- MgAs (space group Pbca), (111) surface: ML-DFT-r2SCAN E_vac − E_VBM 4.30 eV
- wurtzite-derived Mg2PN3(0 1 0) slab: ML-DFT-r2SCAN E_vac − E_VBM 4.80 eV
- ScBi7Cs8K8Cl40(1 1 2) slab (space group P-1): ML-DFT-r2SCAN E_vac − E_VBM 6.49 eV
- CaBrF5(1 0 0) slab (space group P-1): ML-DFT-r2SCAN E_vac − E_VBM 7.96 eV
- Y2Ba2S5(1 -2 0) slab (space group P-1): ML-DFT-r2SCAN E_vac − E_VBM 4.98 eV
- ZrVO4F (space group P2221), (100) surface: ML-DFT-r2SCAN E_vac − E_VBM 8.70 eV
- ordered BeTe0.5Se0.5(1 1 0) slab (space group I-42d): ML-r²SCAN+rVV10 E_vac − E_VBM 5.89 eV
- BeZn2O3(11-23) slab (space group P6_3mc): ML-r²SCAN+U E_vac − E_VBM 6.10 eV
- LiNbWO6 (space group R3), (10-11) surface: ML-DFT-r2SCAN E_vac − E_VBM 7.92 eV
- Li4Ca3InPN6 (space group P-1), (1-10) surface: ML-DFT-r2SCAN E_vac − E_VBM 2.92 eV
- ZrMgInN3(0 2 3) slab (space group Cmcm): ML-DFT-r2SCAN E_vac − E_VBM 4.47 eV
- Ta2SiO7(1 1 1) slab (space group Cmmm): ML-DFT-r2SCAN E_vac − E_VBM 7.37 eV